Estimated by a model fitted to DFT

compound  symmetry  case  method  result
monoclinic ZrO2  -  chromium atom at an interstitial site beside substitutional nitrogen on the oxygen sublattice  surrogate HSE06  pair binding energy at total charge 0 0.56 eV
diamond cubic Si  Fd-3m  extra Cu atom between lattice sites with substitutional Bi on the Si site as its nearest neighbour  estimated HSE06  binding energy of the complex formed via Bi_Si(0) + Cu_i(0) → Bi_Si–Cu_i(0) 0.31 eV
diamond-cubic Ge  Fd-3m  Cu at an interstitial site as a nearest neighbour of a single N atom replacing Ge  ML-HSE06  binding energy with the Fermi level at the valence band's top 0.43 eV
wurtzite GaN  -  Hf on Ga's site next to O on N's site  ML-predicted HSE06  association energy for Hf_Ga(+1) + O_N(+1) → Hf_Ga–O_N(+2) -0.52 eV
HfZrO4  Pc  nearest-neighbor pair of yttrium replacing a hafnium atom and germanium in place of one zirconium atom, an ordered alloy  surrogate HSE06  binding energy (positive if they attract) (Ge_Zr(+1) + Y_Hf(-1) → Ge_Zr–Y_Hf(0)) 0.39 eV
rutile SnO2  -  Mg_Sn substitution beside an Al atom occupying a Sn site  surrogate HSE06  binding energy (positive if they attract) (Al_Sn(-1) + Mg_Sn(-1) → Al_Sn–Mg_Sn(-2)) 0.11 eV
θ-Al2O3  C2/m  Hf on the Al site next to Mn at an Al site  ML-predicted HSE06  binding energy associated with Hf_Al(+1) + Mn_Al(0) → Hf_Al–Mn_Al(+1) 0.18 eV
4H-SiC  -  complex of substitutional Mg on the Si site and the S_C substitutional defect at nearest-neighbour separation  surrogate HSE06  binding energy in the neutral charge state 6.18 eV
zinc-blende GaAs  F-43m  Sb_Ga-N_i pair  ML-estimated HSE06  charge-neutral pair binding energy 1.62 eV
HfO2  Pca21  complex of a Sr atom occupying a Hf site and a Cu_i interstitial  estimated HSE06  binding energy (positive if they attract) (Sr_Hf(-2) + Cu_i(+1) → Sr_Hf–Cu_i(-1)) 0.62 eV
2H-MoS2  P63/mmc  In on Mo's site next to Nb on Mo's site  ML-estimated HSE06  reaction energy gain for In_Mo(-1) + Nb_Mo(-1) → In_Mo–Nb_Mo(-2) -0.49 eV
fluorite CeO2  -  Ni interstitial immediately neighbouring one Al atom in place of a host Ce atom  ML-estimated HSE06  binding energy (positive if they attract) (Al_Ce(-1) + Ni_i(+1) → Al_Ce–Ni_i(0)) 1.31 eV